Estimates, from a fitted model

# room-temperature ML-estimated linear thermal expansion coefficient for CaSe3Ti
value = '16.5 10⁻⁶/K'

material=Y2GeO4, property=ML-estimated linear thermal expansion coefficient, value=10.3 10⁻⁶/K